Approximate values from a learned model for possibly hypothetical materials:

| Formula | Theory | Remark | Gate threshold voltage shift [V] |
|---|---|---|---|
| a-SiO2/a-HfO2 interface with Zr–Mo oxide interlayer (cation ratio 75:25) | ML-r2SCAN meta-GGA | a learned potential made the glass; this method failed a lab check; the HfO2 is largely crystalline | -0.143 |
| a-SiO2/a-HfO2 interface with Hf–Pb oxide interlayer (cation ratio 75:25) | ML-r2SCAN meta-GGA | a learned potential made the glass; this method failed a lab check; the HfO2 is largely crystalline | -0.360 |
| amorphous SiO2/HfO2 with a dipole layer of Cs oxide | ML-r2SCAN meta-GGA | a learned potential made the glass; this method failed a lab check; the HfO2 is largely crystalline | -2.185 |
| a-SiO2/a-HfO2 interface with Mo–Tm oxide interlayer (cation ratio 50:50) | ML-r2SCAN meta-GGA | a learned potential made the glass; this method failed a lab check; the HfO2 is largely crystalline | -0.130 |
| a-SiO2/a-HfO2 interface with Ra–Ta oxide interlayer (cation ratio 75:25) | ML-r2SCAN meta-GGA | a learned potential made the glass; this method failed a lab check; the HfO2 is largely crystalline | -0.950 |
| a-SiO2/a-HfO2 interface with La–Sr oxide interlayer (cation ratio 50:50) | ML-r2SCAN meta-GGA | a learned potential made the glass; this method failed a lab check; the HfO2 is largely crystalline | -0.957 |
| a-SiO2/a-HfO2 interface with Sm–Sn oxide interlayer (cation ratio 75:25) | ML-r2SCAN meta-GGA | a learned potential made the glass; this method failed a lab check; the HfO2 is largely crystalline | -0.395 |
| a-SiO2/a-HfO2 interface with Lu–Ga oxide interlayer (cation ratio 75:25) | ML-r2SCAN meta-GGA | a learned potential made the glass; this method failed a lab check; the HfO2 is largely crystalline | -0.171 |
| a-SiO2/a-HfO2 interface with Sc–Gd oxide interlayer (cation ratio 75:25) | ML-r2SCAN meta-GGA | a learned potential made the glass; this method failed a lab check; the HfO2 is largely crystalline | -0.209 |
| amorphous SiO2/HfO2 with an oxide layer of 50% Ba and 50% Yb | ML-r2SCAN meta-GGA | a learned potential made the glass; this method failed a lab check; the HfO2 is largely crystalline | -0.917 |
| amorphous SiO2/HfO2 with an oxide layer of 75% Zr and 25% Sn | ML-r2SCAN meta-GGA | a learned potential made the glass; this method failed a lab check; the HfO2 is largely crystalline | -0.140 |
| a-SiO2/a-HfO2 interface with Al–La oxide interlayer (cation ratio 50:50) | ML-r2SCAN meta-GGA | a learned potential made the glass; this method failed a lab check; the HfO2 is largely crystalline | -0.351 |
| amorphous SiO2/HfO2 gate stack with 10.9×10¹⁴ cations/cm² in its CsO_x dipole layer | ML-r2SCAN meta-GGA | a learned potential made the glass; this method failed a lab check; the HfO2 is largely crystalline | -2.185 |
| a-SiO2/a-HfO2 interface with Cs–Ho oxide interlayer (cation ratio 75:25) | ML-r2SCAN meta-GGA | a learned potential made the glass; this method failed a lab check; the HfO2 is largely crystalline | -1.754 |
| a-SiO2/a-HfO2 interface with W–Nd oxide interlayer (cation ratio 50:50) | ML-r2SCAN meta-GGA | a learned potential made the glass; this method failed a lab check; the HfO2 is largely crystalline | -0.344 |
| amorphous SiO2/HfO2 with an oxide layer of 50% Ce and 50% Lu, at 10.9×10¹⁴ cations/cm² | ML-r2SCAN meta-GGA | a learned potential made the glass; this method failed a lab check; the HfO2 is largely crystalline | -0.368 |
| a-SiO2/a-HfO2 interface with Lu–V oxide interlayer (cation ratio 75:25) | ML-r2SCAN meta-GGA | a learned potential made the glass; this method failed a lab check; the HfO2 is largely crystalline | -0.171 |
| a-SiO2/a-HfO2 interface with V–Bi oxide interlayer (cation ratio 50:50) | ML-r2SCAN meta-GGA | a learned potential made the glass; this method failed a lab check; the HfO2 is largely crystalline | -0.459 |
| amorphous SiO2/HfO2 with an oxide layer of 50% Eu and 50% Y | ML-r2SCAN meta-GGA | a learned potential made the glass; this method failed a lab check; the HfO2 is largely crystalline | -0.417 |
| a-SiO2/a-HfO2 interface with Pm–Pb oxide interlayer (cation ratio 75:25) | ML-r2SCAN meta-GGA | a learned potential made the glass; this method failed a lab check; the HfO2 is largely crystalline | -0.669 |
| a-SiO2/a-HfO2 interface with Sn–Ta oxide interlayer (cation ratio 75:25) | ML-r2SCAN meta-GGA | a learned potential made the glass; this method failed a lab check; the HfO2 is largely crystalline | -0.092 |
| a-SiO2/a-HfO2 interface with P–Sn oxide interlayer (cation ratio 75:25) | ML-r2SCAN meta-GGA | a learned potential made the glass; this method failed a lab check; the HfO2 is largely crystalline | -0.425 |
| amorphous SiO2/HfO2 with an oxide layer of 50% Lu and 50% La | ML-r2SCAN meta-GGA | a learned potential made the glass; this method failed a lab check; the HfO2 is largely crystalline | -0.449 |
| amorphous SiO2/HfO2 gate stack with 3.6×10¹⁴ cations/cm² in its PO_x dipole layer | ML-r2SCAN meta-GGA | a learned potential made the glass; this method failed a lab check; the HfO2 is largely crystalline | -0.478 |
| a-SiO2/a-HfO2 interface with Li–U oxide interlayer (cation ratio 50:50) | ML-r2SCAN meta-GGA | a learned potential made the glass; this method failed a lab check; the HfO2 is largely crystalline | -0.594 |
| a-SiO2/a-HfO2 interface with C–Gd oxide interlayer (cation ratio 50:50) | ML-r2SCAN meta-GGA | a learned potential made the glass; this method failed a lab check; the HfO2 is largely crystalline | -0.480 |
| amorphous SiO2/HfO2 with an oxide layer of 75% Ge and 25% Dy | ML-r2SCAN meta-GGA | a learned potential made the glass; this method failed a lab check; the HfO2 is largely crystalline | -0.130 |
| a-SiO2/a-HfO2 interface with Ce–Ge oxide interlayer (cation ratio 50:50) | ML-r2SCAN meta-GGA | a learned potential made the glass; this method failed a lab check; the HfO2 is largely crystalline | -0.401 |
| amorphous SiO2/HfO2 with an oxide layer of 50% Pb and 50% Zr | ML-r2SCAN meta-GGA | a learned potential made the glass; this method failed a lab check; the HfO2 is largely crystalline | -0.528 |
| a-SiO2/a-HfO2 interface with Sr–Ac oxide interlayer (cation ratio 75:25) | ML-r2SCAN meta-GGA | a learned potential made the glass; this method failed a lab check; the HfO2 is largely crystalline | -1.047 |
| amorphous SiO2/HfO2 gate stack with 10.9×10¹⁴ cations/cm² in its SmO_x dipole layer | ML-r2SCAN meta-GGA | a learned potential made the glass; this method failed a lab check; the HfO2 is largely crystalline | -0.492 |
| a-SiO2/a-HfO2 interface with Yb–Gd oxide interlayer (cation ratio 75:25) | ML-r2SCAN meta-GGA | a learned potential made the glass; this method failed a lab check; the HfO2 is largely crystalline | -0.326 |